Compound; Symmetry; Case; Method; Ionisation energy [eV]
Zn2Ti3O8; P21/c; (001) surface; ML-DFT (r2SCAN); 7.06